Estimated by a model fitted to DFT

According to ML-predicted r2SCAN+rVV10, P6222 NbSi2(0001) on Im-3m Fe(110) has a work of separation of 4.89 J/m².
According to ML-predicted r2SCAN+rVV10, Pm-3m TiTc(100) on Fm-3m Pt(100) has a work of separation of 5.45 J/m².